Estimates, from a fitted model

ML-estimated band-gap energy [electron volts]
K₄OS, 2.3
RbBaAs, 1.1
InTeCl, 2.4
B₀.₇Ga₀.₃P, 2.1
TaZn₃Te₄, 1.5
LaSeI, 2.9
ErNiAuSO₅, 2.7
Mn0.8Ge0.2Se, 2.0
Cs₃Bi₁.₁₇Sb₀.₈₃Br₉, 2.4
CaMo₀.₉₉S₀.₀₁O₄, 4.5
Hf₀.₉₃O₃Ru₀.₀₇Sr, 3.2
Ag₀.₁₇Pb₀.₈₃Se (Fm-3m, #225), 0.37
CuPbIrS₄, 0.57
K3YbAs2 (Ibam), 0.9
CuGa₀.₁₄Cr₀.₈₆O₂, 3.1
Sr3Sb2Se8Sn, 0.9
Ba₈Re₂W₂.₂₅Cr₀.₇₅O₂₄, 2.5
KTiB₃O₇, 3.7
NiRh₂O₄, 1.8
BaMgCu2S4, 1.7
Zn(HSe)₂, 3.5
I₄Na₂Pd, 1.4
LiTl0.15Zn2Ga0.85O4, 3.3
Cs₂Hf₇Se₁₅ (P2₁/c, #14), 1.3